Estimates for ideal, clean interfaces

crystal	functional	remark	result
Pm-3m Ba3SnO(100) on Fm-3m Au(100)	estimated r2SCAN+rVV10	-	work per unit area to separate the interface into two free surfaces 2.04 J m-2
Ru(10$\bar{1}$1) [P6$_{3}$/mmc]/RbHoS$_{2}$(0001) [R$\bar{3}$m] junction	estimated r2SCAN+rVV10	this method failed a lab check: work of separation	work per unit area to separate the interface into two free surfaces 0.42 J m-2
Nb(110)/CaCO$_{3}$(10$\bar{1}$4)	estimated r2SCAN+rVV10	this method failed a lab check: a work of adhesion's change between two substrates	reversible work per unit area to separate the interface into two free surfaces 0.95 J m-2
FeAl$_{6}$(001) [Cmcm]/Mo$_{5}$Si$_{3}$(110) [I4/mcm] junction	estimated r2SCAN+rVV10	-	work per unit area to separate the interface into two free surfaces 3.65 J m-2
MoTe$_{2}$(0001) [P6$_{3}$/mmc]/SrBi$_{2}$O$_{4}$(100) [C2/m] junction	estimated r2SCAN+rVV10	-	work per unit area to separate the interface into two free surfaces 0.27 J m-2
MgO$_{2}$H$_{2}$(0001) [P$\bar{3}$m1]/BeTe(110) [F$\bar{4}$3m] junction	estimated r2SCAN+rVV10	-	work per unit area to separate the interface into two free surfaces 0.2 J m-2
V(110) on GeO2(110) (rutile structure)	estimated r2SCAN+rVV10	this method failed a lab check: a work of adhesion's change between two substrates	reversible work per unit area to separate the interface into two free surfaces 3.12 J m-2
PdTe(10$\bar{1}$0) [P6$_{3}$/mmc]/NbP(001) [I4$_{1}$md] junction	estimated r2SCAN+rVV10	-	work per unit area to separate the interface into two free surfaces 2.79 J m-2
Zr$_{5}$Al$_{3}$C(10$\bar{1}$1) [P6$_{3}$/mcm]/RbO(011) [Immm] junction	estimated r2SCAN+rVV10	this method failed a lab check: work of separation	work per unit area to separate the interface into two free surfaces 1.05 J m-2
Pt(111)/Ti$_{2}$N(101)	estimated r2SCAN+rVV10	this method has passed no lab check, and failed one on pairs that react	reversible work per unit area to separate the interface into two free surfaces 4.55 J m-2
LiTl(110) [Pm$\bar{3}$m]/Mo$_{5}$Si$_{3}$(110) [I4/mcm] junction	estimated r2SCAN+rVV10	-	work per unit area to separate the interface into two free surfaces 2.15 J m-2
SiTe$_{2}$(01$\bar{1}$1) [P$\bar{3}$m1]/CaF$_{2}$(110) [Fm$\bar{3}$m] junction	estimated r2SCAN+rVV10	this method failed a lab check: work of separation	work per unit area to separate the interface into two free surfaces 0.22 J m-2
ZnS(0001)B [P6$_{3}$mc]/CaWO$_{4}$(112) [I4$_{1}$/a] junction	estimated r2SCAN+rVV10	-	work per unit area to separate the interface into two free surfaces 0.56 J m-2
ScS(100) [Fm$\bar{3}$m]/B(10$\bar{1}$1) [R$\bar{3}$m] junction	estimated r2SCAN+rVV10	this method failed a lab check: work of separation	work per unit area to separate the interface into two free surfaces 2.41 J m-2
Li(110)/Ti-terminated CaTiO$_{3}$(010)	estimated r2SCAN+rVV10	this method failed a lab check: a work of adhesion's change between two substrates	reversible work per unit area to separate the interface into two free surfaces 1.91 J m-2
VRh$_{3}$(110) [Pm$\bar{3}$m]/PrPt$_{2}$(111) [Fd$\bar{3}$m] junction	estimated r2SCAN+rVV10	-	work per unit area to separate the interface into two free surfaces 4.13 J m-2